Machine-learning estimates, not calculations

Cu2WS4(001) grown on BiOBr(001); ML-predicted r2SCAN+rVV10; ideal work of separation 0.29 J m-2
Nb5Te4(100) grown on TaS2(0001); ML-predicted r2SCAN+rVV10; ideal work of separation 0.27 J m-2
Y2BiO2(103) grown on ScPd3(110); ML-predicted r2SCAN+rVV10; ideal work of separation 1.95 J m-2
Li2Te(110) grown on BeSiN2(010); ML-predicted r2SCAN+rVV10; ideal work of separation 0.73 J m-2
Nb3S4(10-10) grown on YOF(0001); ML-predicted r2SCAN+rVV10 (remark: this method failed a lab check: work of separation); ideal work of separation 0.83 J m-2
CrSb(0001) grown on WS2(0001); ML-predicted r2SCAN+rVV10 (remark: this method failed a lab check: work of separation); ideal work of separation 1.06 J m-2
Ti3O(0001) grown on ZrSiSe(001); ML-predicted r2SCAN+rVV10; ideal work of separation 2.66 J m-2
YB4(001) grown on δ-NbN(100); ML-predicted r2SCAN+rVV10; ideal work of separation 2.3 J m-2
Hf(0001) on MgAl2O4(001) (spinel structure); ML-predicted r2SCAN+rVV10 (remark: this method failed a lab check: a work of adhesion's change between two substrates); ideal work of separation 1.29 J m-2
LaRu2(100) grown on Ti3InN(100); ML-predicted r2SCAN+rVV10; ideal work of separation 3.84 J m-2
I4/m Ta4N5(100) on I41/amd ScVO4(100); ML-predicted r2SCAN+rVV10 (remark: this method failed a lab check: work of separation); ideal work of separation 2.12 J m-2
AgLaOS(102) grown on LiF(100); ML-predicted r2SCAN+rVV10; ideal work of separation 0.51 J m-2